| Crystal | Space group | System | Theory | Remark | Result |
|---|---|---|---|---|---|
| Sr₂CoO₄ | Pnma, no. 62 | (101) surface, from the bulk band edges | ML-r2SCAN+U | - | ionization potential 4.93 eV |
| amorphous 45.2Ta₂O₅-28.7Bi₂O₃-26.1PbO (mol%) | - | - | ML-r2SCAN+rVV10 | a learned potential made the glass | density 8.22 g/cm³ |
| Ag₃BrTeO₃ | R3c, no. 161 | Br vacancy defect | ML-HSE06 hybrid DFT | further charges may be stable | transition level above valence band (0/-1) 1.91 eV |
| CuW₁₁O₂₄ | C222, no. 21 | - | ML-r2SCAN+U | - | estimated band gap 0.31 eV |
| MgNb₆O₁₆ | Pm, no. 6 | - | ML-r2SCAN meta-GGA | - | bulk modulus 156 GPa |
| LuB₂ deposited on β-Ga₂O₃ (100) | - | - | ML-r2SCAN with HSE06 band edges | this method failed a lab check | electron barrier 0.05 eV |
| CaZrO₃ | Pnma, no. 62 | interstitial H | an ML model of the study of a defect (r2SCAN, against HSE06's band edges, with one trapped carrier's self-interaction removed) | further charges may be stable | defect's formation energy in mid-gap, under the growth that favours it 0.74 eV |
| Ho₆AlBO₁₂ | C2, no. 5 | - | ML-r2SCAN meta-GGA | - | static dielectric constant 12.8 |
| amorphous 37B₂O₃-51.9SiO₂-11.1Li₂O (mol%) | - | - | ML-r2SCAN meta-GGA | a learned potential made the glass | static dielectric constant 4.29 |
| VB deposited on InGaP₂ (110) | - | - | ML-r2SCAN meta-GGA | - | interface energy 1.77 J/m² |
| Cr₂TiO₈ | C2/m, no. 12 | (510) surface | ML-r2SCAN+rVV10 | - | ionization potential 8.48 eV |
| C2H4N2O4 | P-1 | - | ML-r2SCAN+rVV10 | - | shear modulus 8.3 GPa |
| Dy₃Co₇Be₂ | R3̄m, no. 166 | - | ML-r2SCAN meta-GGA | - | formation energy -0.15 eV per atom |
| a-As₃₉Ga₉Te₂₀Se₃₂ | - | - | an ML model of a learned potential | - | density 4.77 g/cm³ |
| Cd₂GeSiP₄ | I4̄, no. 82 | Pr replacing Ge | ML-HSE06 hybrid DFT | further charges may be stable; 4f levels left out | transition level above valence band (+1/0) 0.30 eV |
| SbOI | Pnma, no. 62 | - | ML-r2SCAN+rVV10 | - | mean electron effective mass 0.42 electron masses |
| Sm₂BiWO₃N₃ | P2₁, no. 4 | (111) surface | ML-r2SCAN meta-GGA | - | surface energy 0.95 J/m² |
| BaAg2CaV2O8 | P-3 | In on V's site | ML-r2SCAN with HSE06 band edges | further charges may be stable | transition level above valence band (+1/0) 1.10 eV |
| Hf₂ZrP | Cmcm, no. 63 | - | ML-r2SCAN meta-GGA | - | shear modulus 78 GPa |
| a-Sb₁₂Ge₉Se₇₉ | - | - | ML-r2SCAN+D3 | a learned potential made the glass | formation energy -0.06 eV/atom |
| a-Si₀.₈₅Ta₀.₁₅O₁.₅₀₉N₀.₃₇₇ | - | - | an ML model of a learned potential | - | density 3.23 g/cm³ |
| Cs2Ni2PdS4 | Fmmm | (010) surface | ML-RPBE | - | adsorption energy of C by RPBE 4.52 eV |
| Li₂Hf₄O₉ | C2/m, no. 12 | - | ML-HSE06 hybrid DFT | - | static dielectric constant 14.5 |
| Ba₂ZnSi₂O₇ | Amm2, no. 38 | - | ML-r2SCAN meta-GGA | - | mean electron effective mass 0.47 electron masses |
| Ho₃Ga₅O₁₂ garnet | - | O vacancy defect | ML-r2SCAN with HSE06 band edges | further charges may be stable; 4f levels left out | transition level above valence band (+1/0) 2.96 eV |
| Pd(001) on HfSiO4(101) (zircon structure) | - | - | ML-r2SCAN+rVV10 with HSE06 band edges | - | electron barrier 4.31 eV |
| Co₁₄Mn | P4₂/mnm, no. 136 | (101) surface | ML-r2SCAN meta-GGA | - | surface energy 2.45 J/m² |
| TiAl (101)/MgCO₃ (101̄4) interface | - | - | ML-r2SCAN+rVV10 | this method failed a lab check | work of separation 0.64 J/m² |
| Zr₅NbRu₆ | Immm, no. 71 | - | ML-r2SCAN meta-GGA | - | plasma frequency 4.24 eV |
| Fm-3m SnTe(110) on Fd-3m C(100) | - | - | ML-r2SCAN+rVV10 | this method failed a lab check | work of separation 2.02 J/m² |
| Zn₂TeS | P4̄m2, no. 115 | O replacing S | ML-r2SCAN+rVV10 with HSE06 band edges | further charges may be stable | transition level above valence band (0/-1) 1.77 eV |
| K₄Cu₂O₂S | P1̄, no. 2 | - | ML-HSE06 hybrid DFT | - | estimated band gap 2.72 eV |